Surrogate-model predictions

Formula  Functional  Remark  Work of separation [J/m²]
Pnma Na$_{2}$S$_{5}$(011) on a F$\bar{4}$3m ZnS(110) substrate  ML-predicted r²SCAN+rVV10  -  0.23
Cmcm InVO$_{4}$(010) on a Fd$\bar{3}$m C(111) substrate  ML-predicted r²SCAN+rVV10  -  2.65
Mo(110) on top of NiGe(111)  ML-predicted r²SCAN+rVV10  this method has passed no lab check, and failed one on pairs that react  4.13
R$\bar{3}$c Ga$_{2}$O$_{3}$(0001) on a Fm$\bar{3}$m BaF$_{2}$(111) substrate  ML-predicted r²SCAN+rVV10  -  0.86
Pnma Ir$_{3}$Si$_{4}$(100) on a Pm$\bar{3}$m KTaO$_{3}$(100) substrate  ML-predicted r²SCAN+rVV10  this method failed a lab check: work of separation  1.26
Pnma Ni$_{3}$B(010) on a P4/nmm SrHBr(001) substrate  ML-predicted r²SCAN+rVV10  this method failed a lab check: work of separation  0.73
Fm$\bar{3}$m DyH$_{2}$(111) on a P$\bar{3}$m1 CaMg$_{2}$N$_{2}$(0001) substrate  ML-predicted r²SCAN+rVV10  this method failed a lab check: work of separation  1.35
Fm$\bar{3}$m ThSe(100) on a Pm$\bar{3}$m TbHg(100) substrate  ML-predicted r²SCAN+rVV10  -  1.69
I4/mmm In(110) on Pm-3m SmRh(111)  ML-predicted r²SCAN+rVV10  -  2.56
P4$_{2}$/mnm TaO$_{2}$(100) on a Fm$\bar{3}$m La(111) substrate  ML-predicted r²SCAN+rVV10  -  1.93
Fm$\bar{3}$m TbAs(100) on a P6$_{3}$/mmc V$_{2}$AlC(0001) substrate  ML-predicted r²SCAN+rVV10  -  2.75
P6$_{3}$/mmc Nb$_{2}$GaC(0001) on a P6$_{3}$/mcm Nb$_{5}$N$_{6}$(0001) substrate  ML-predicted r²SCAN+rVV10  -  2.63
P-6m2 WN(10-10) on Fm-3m GdSb(100)  ML-predicted r²SCAN+rVV10  -  1.66
Pm$\bar{3}$m HoMg(100) on a P$\bar{6}$m2 MoC(11$\bar{2}$0) substrate  ML-predicted r²SCAN+rVV10  -  3.53
Fm-3m KCl(110) on P63/mmc SrCuAs(10-10)  ML-predicted r²SCAN+rVV10  -  0.44
Fd$\bar{3}$m YPt$_{2}$(110) on a Fd$\bar{3}$m NdPt$_{2}$(110) substrate  ML-predicted r²SCAN+rVV10  -  3.87
P21/c Pd7Se2(001) on I4mm BaSrTi2O6(110) [perovskite (100)]  ML-predicted r²SCAN+rVV10  this method failed a lab check: work of separation  1.19
Pb(111) on top of Bi$_{2}$O$_{3}$(010)  ML-predicted r²SCAN+rVV10  this method failed a lab check: a work of adhesion's change between two substrates  0.45
Al(111) on top of YB$_{2}$(10$\bar{1}$1)  ML-predicted r²SCAN+rVV10  this method has passed no lab check, and failed one on pairs that react  2.36
Fd-3m Si(111) on Fm-3m SrCl2(110)  ML-predicted r²SCAN+rVV10  -  0.7
Pnma CuSbS2(100) on C2/m AlNbO4(20-1)  ML-predicted r²SCAN+rVV10  -  0.48
Fm-3m NaCl(110) on I-42d CuInS2(110)  ML-predicted r²SCAN+rVV10  -  0.68
P6$_{3}$/mmc Na$_{3}$P(0001) on a P$\bar{3}$m1 BaMg$_{2}$Bi$_{2}$(0001) substrate  ML-predicted r²SCAN+rVV10  -  1.27
P4$_{2}$/mnm TaO$_{2}$(101) on a Cmce BaSiN$_{2}$(010) substrate  ML-predicted r²SCAN+rVV10  this method failed a lab check: work of separation  0.49